Read every value below as a machine-learned estimate of what the stated method would give, not as a calculation or measurement. Some random noise has been added.

Entry for the vacancy-centred BV cluster in Ge (Fd-3m) with S at an interstitial site attached (remark: all defects neutral): ML-estimated HSE06 incremental interstitial binding energy = 3.95 eV.
Method: ML-estimated HSE06; property: interstitial-to-cluster binding energy; structure: Ge (Fd-3m) containing interstitial Cl attached to the dopant-decorated vacancy Si4V (remark: all defects neutral); value: about 2.6 eV.
Entry for Fe occupying one Si site in the first coordination shell of substitutional As in Si: ML-estimated HSE06 pair binding strength (energy by which the neutral pair lies below its separate neutral constituents) = about 1.83 eV.
The predicted total binding energy (neutral cluster relative to all its separate neutral parts, positive if bound) for a complex of one vacancy and one S and two Ga on adjoining lattice sites in silicon, using ML-estimated HSE06, is 5.53 eV.
